compound	space group	method	estimated band gap [eV]
hexagonal Ga₃NO₃	P6₃/m	ML-DFT-HSE06	3.3
CdAlP4	Pna21	ML-HSEsol	1.9
monoclinic O₄SiSr₂	P2₁/c	ML-DD-RSH-CAM	8.4
tetragonal C₄HgN₄S₄Zn	I-4	ML-DFT-HSE06	3.8